Estimates from a network trained on simulations for possibly hypothetical materials (not simulated directly).

ML-r2SCAN predicts that intermetallic Y2PdAu3Al4 in P-4m2, #115 has an imaginary part of the interband dielectric function at 1.25 eV of 20.2.
ML-r2SCAN predicts that YMg5Ir in Cmcm has an imaginary part of the interband dielectric function at 1.25 eV of 35.8.
ML-r2SCAN gives Hf4Ir7Ru in P-1 an imaginary part of the interband dielectric function at 1.25 eV of 36.3.
ML-r2SCAN predicts that intermetallic Mn3AgZn2 in R-3m, #166 has an imaginary part of the interband dielectric function at 1.25 eV of 27.6.
ML-r2SCAN gives Co6Mo3As2N in C2/m, #12 an imaginary part of the interband dielectric function at 1.25 eV of 41.7.
ML-r2SCAN gives ordered Al0.5Ga0.5Rh3 in P4/mmm, #123 an imaginary part of the interband dielectric function at 1.25 eV of 53.9.
ML-r2SCAN predicts that the molybdenum osmium iridium nitride Mo2OsIrN in Pmma, #51 has an imaginary part of the interband dielectric function at 1.25 eV of 36.7.
ML-r2SCAN predicts that the strontium scandium silicide SrSc2Si4 in Immm, #71 has an imaginary part of the interband dielectric function at 1.25 eV of 19.0.
ML-r2SCAN gives Sc3InIr4 in R-3m an imaginary part of the interband dielectric function at 1.25 eV of 45.2.
ML-r2SCAN predicts that intermetallic Sc8Al5ZnCu8 in Cmmm, #65 has an imaginary part of the interband dielectric function at 1.25 eV of 26.2.
ML-r2SCAN gives intermetallic Mn2Mg4AlSn in Pmm2, #25 an imaginary part of the interband dielectric function at 1.25 eV of 34.5.
ML-r2SCAN gives intermetallic La32In24Ga7Au in P3, #143 an imaginary part of the interband dielectric function at 1.25 eV of 36.7.